Estimated by a model fitted to DFT

{"compound": "4H-SiC", "space_group": "P63mc", "system": "S at a site normally held by C with substitutional K on the C site as its nearest neighbour", "method": "ML-predicted HSE06", "association energy for K_C(-1) + S_C(+2) → K_C–S_C(+1) [eV]": 1.36}
{"compound": "cubic BN", "system": "Zr on the B sublattice next to substitutional Re on the B site", "method": "ML-HSE06", "binding energy with the Fermi level at the valence band's top [eV]": -1.05}
{"compound": "α-quartz SiO2", "system": "interstitial nitrogen beside a sulfur atom occupying an oxygen site", "method": "ML-HSE06", "energy lowering upon pairing, S_O(0) + N_i(-1) → S_O–N_i(-1) [eV]": 0.39}
{"compound": "α-GaN", "system": "first-neighbour pair formed by the Ga vacancy and I occupying one N site", "method": "ML-estimated HSE06", "binding energy (Fermi level at the conduction band's bottom) [eV]": 4.59}
{"compound": "orthorhombic Si2N2O", "system": "vacancy of O next to interstitial Si", "method": "ML-predicted HSE06", "remark": "shallow levels aren't counted", "(-1/-2) level measured from the valence band maximum [eV]": 5.5}
{"compound": "alpha-quartz GeO2", "space_group": "P3121", "system": "In on Ge's site next to a vacancy of O", "method": "ML-predicted HSE06", "binding energy (positive if they attract) (between neutral defects) [eV]": 2.5}
{"compound": "diamond cubic Si", "space_group": "Fd-3m", "system": "Au on the Si sublattice as a nearest neighbour of I at a site normally held by Si", "method": "ML-HSE06", "remark": "shallow levels aren't counted", "energy of the +1/0 transition above the valence band top [eV]": 0.66}
{"compound": "monoclinic ZrO2", "space_group": "P21/c", "system": "Ge_Zr-Si_Zr pair", "method": "surrogate HSE06", "remark": "shallow levels aren't counted", "transition level above valence band (-2/-3) [eV]": 5.18}
{"compound": "alpha-Al2O3", "space_group": "R-3c", "system": "Al_O-La_Al pair", "method": "ML-HSE06", "binding energy (positive if they attract) (Fermi level at the valence band's top) [eV]": 1.02}
{"compound": "CuAu-I ordered InGaAs2", "system": "1NN complex of Mg at a site normally held by In with Sr occupying one Ga site, an ordered alloy", "method": "estimated HSE06", "binding energy (positive if they attract) (Mg_In(-1) + Sr_Ga(-1) → Mg_In–Sr_Ga(-2)) [eV]": -0.25}
{"compound": "monoclinic HfO2", "space_group": "P21/c", "system": "Na on Hf's site next to Zr on Hf's site", "method": "ML-HSE06", "pair binding energy at total charge +1 [eV]": -0.1}
{"compound": "wurtzite AlN", "system": "Li substituting for Al paired with a missing Al atom", "method": "estimated HSE06", "remark": "shallow levels aren't counted", "transition level for -3/-4 relative to the VBM [eV]": 3.18}
{"compound": "diamond-cubic Ge", "system": "first-neighbour pair formed by one Cr atom in an interstitial position and an interstitial F atom", "method": "ML-estimated HSE06", "binding energy (positive if they attract) (Cr_i(+1) + F_i(-1) → Cr_i–F_i(0)) [eV]": 0.68}
{"compound": "zinc-blende GaSb", "system": "F on Sb's site next to interstitial Be", "method": "surrogate HSE06", "remark": "shallow levels aren't counted", "position of the -1/-2 level above the VBM [eV]": 0.74}
{"compound": "HfSiO4", "system": "+1 state of Ta_i, zircon-type", "method": "ML-HSE06", "migration energy [eV]": 0.74}
{"compound": "molybdenite (MoS2)", "space_group": "P63/mmc", "system": "Al on Mo's site next to Zr on Mo's site", "method": "ML-HSE06", "binding energy of the complex formed via Al_Mo(-1) + Zr_Mo(-2) → Al_Mo–Zr_Mo(-3) [eV]": -0.67}
{"compound": "bixbyite In2O3", "system": "Se_O–V_O complex carrying total charge 0", "method": "ML-predicted r2SCAN", "activation energy for migration [eV]": 2.95}
{"compound": "zinc-blende GaAs", "system": "complex of a F_As substitution and substitutional gallium on the arsenic sublattice", "method": "ML-predicted HSE06", "remark": "shallow levels aren't counted", "energy of the +2/+1 transition above the valence band top [eV]": 0.03}
{"compound": "ceria (CeO2)", "system": "nearest-neighbour configuration of substitutional Al on the Ce site and the P_O substitutional defect", "method": "surrogate HSE06", "stabilization energy of the pair in Al_Ce(-1) + P_O(-1) → Al_Ce–P_O(-2) [eV]": 1.06}
{"compound": "beta-Ga2O3", "system": "Ti atom occupying a Ga site paired with an extra, interstitial Li atom", "method": "surrogate HSE06", "reaction energy gain for Ti_Ga(+1) + Li_i(+1) → Ti_Ga–Li_i(+2) [eV]": -0.38}
{"compound": "tetragonal rutile SnO2", "system": "nearest-neighbor pair of a Co atom at an interstitial site and Sc replacing a Sn atom", "method": "ML-predicted HSE06", "binding energy of the complex formed via Sc_Sn(-1) + Co_i(+2) → Sc_Sn–Co_i(+1) [eV]": 1.4}
{"compound": "ZnO", "space_group": "P63mc", "system": "C migration by the interstitial mechanism, wurtzite, charge 0", "method": "ML-predicted r2SCAN", "hopping barrier for long-range diffusion [eV]": 1.45}
{"compound": "rutile TiO2", "space_group": "P42/mnm", "system": "single Mg atom replacing Ti with Sc substituting for Ti as its nearest neighbour", "method": "estimated HSE06", "charge-conserving binding energy for Mg_Ti(0) + Sc_Ti(+1) → Mg_Ti–Sc_Ti(+1) [eV]": 0.49}
{"compound": "wurtzite BeO", "space_group": "P63mc", "system": "complex of Zn substituting for Be and substitutional Ni on the Be site at nearest-neighbour separation", "method": "ML-estimated HSE06", "remark": "shallow levels aren't counted", "ε(-1/-2) referenced to the valence band edge [eV]": 7.13}
{"compound": "MgO", "space_group": "Fm-3m", "system": "substitutional Re on the Mg sublattice diffusing with a Mg vacancy in charge state -1, rock-salt", "method": "ML-estimated r2SCAN", "migration barrier [eV]": 2.85}
{"compound": "cubic CaF2", "system": "one N atom in place of a host F atom and the N-on-F substitution side by side", "method": "ML-HSE06", "charge-conserving binding energy for N_F(-1) + N_F(0) → N_F–N_F(-1) [eV]": 2.27}
{"compound": "bixbyite Y2O3", "system": "complex of the La_Y substitutional defect and an extra O atom between lattice sites at nearest-neighbour separation", "method": "ML-predicted HSE06", "defect-pair binding energy for La_Y(0) + O_i(+1) → La_Y–O_i(+1) [eV]": 0.14}
{"compound": "Si3N4", "system": "Fe_i^+3, β-phase", "method": "ML-estimated HSE06", "migration energy [eV]": 0.28}
{"compound": "zinc-blende CdTe", "system": "Ag on Cd's site next to Ge on Cd's site", "method": "surrogate HSE06", "neutral complex dissociation energy [eV]": 0.82}
{"compound": "ZnS", "space_group": "F-43m", "system": "Lu_Zn + V_Zn complex with charge -1, zinc-blende", "method": "estimated r2SCAN", "rate-limiting migration barrier [eV]": 1.58}
{"compound": "Hf0.5Zr0.5O2 in hafnia's polar orthorhombic form, with Hf and Zr in alternate (001) planes", "system": "Fe substituting for Hf paired with substitutional Ta on the Hf sublattice", "method": "ML-predicted HSE06", "binding energy (positive if they attract) (Fe_Hf(-1) + Ta_Hf(+1) → Fe_Hf–Ta_Hf(0)) [eV]": 0.23}
{"compound": "rhombohedral LaAlO3", "space_group": "R-3c", "system": "Li at an interstitial site directly beside Sc on the Al sublattice", "method": "surrogate HSE06", "pair binding energy for a Fermi level at the conduction band's bottom [eV]": 0.09}